Approximate values from a learned model

[ML-r2SCAN+rVV10] tetragonal Ta₅Pb₂Te₂ (110) (space group P4/nmm): surface energy per unit area = 0.64 J m⁻²
[ML-r²SCAN] hexagonal Mg₅Ag (101̄1) (space group P6̄m2): surface energy per unit area = 0.79 J m⁻²
[ML-r²SCAN] cubic Ra₂TiSiO₆ (111) (space group Fm3̄m): surface energy per unit area = 0.69 J m⁻²
[ML-r2SCAN+rVV10] rhombohedral Lu₂OF₄ (0001) (space group R3̄m): surface energy per unit area = 0.54 J m⁻²
[ML-r²SCAN] tetragonal U₂RhIn₈ (100) (space group P4/mmm): surface energy per unit area = 1.03 J m⁻²
[ML-r²SCAN] monoclinic Li₃AlMn₂Zr₂N₆ (021) (space group Cc): surface energy per unit area = 1.35 J m⁻²
[ML-r2SCAN+rVV10] monoclinic RbBa₃SbTe₂ (130) (space group Cc): surface energy per unit area = 0.51 J m⁻²
[ML-r2SCAN+rVV10] orthorhombic LiAl₃GeSb₂ (013) (space group Imm2): surface energy per unit area = 0.79 J m⁻²